Estimates, from a fitted model

Columns: ML-estimated transverse velocity [km/sec]; ML-estimated Young's modulus [GPa]
Ni4Sb11.58Sn0.42 = 2.4 112
BrCuScSe = 2.1 56
Ni2PdSb2Sr = 2.2 101
Ni4Sb6.9Sn5.1 = 2.4 110
CsCl0.95Br0.05 (Pm-3m) = 1.6 23.6
KSbZr = 2.1 50.1
Ca2.99Mg0.01Fe1.86Al0.14Si3O12 = 4.8 220
B1.12Pt0.98Sb0.891Bi0.009 = 2.4 158
Na0.31InCu0.69Te2 = 1.6 37.3
Cu2.85Ag0.15SbSe4 = 2.0 57
Bi2MgNbNi2 (I-42d) = 2.2 118
Ag3In3Se8Si = 1.6 39.9
NaRuCl4 = 1.6 21.3
Al2O12Si3Zn3 = 4.4 227
As5Ba2Co2Ni2Yb = 2.3 94
BiMoTe3 = 1.6 51
H2Si2TiZn = 4.3 167
CuO6Si2Zn (C2/c) = 3.5 141
Dy2GaIn7Li6Sb12 = 1.9 55
CdPPt5 = 1.9 179
In1.92Sb0.08C3N6 = 2.5 63
Cs3B6Se10Cl = 1.6 24.6
Co2H2O5Si = 3.2 101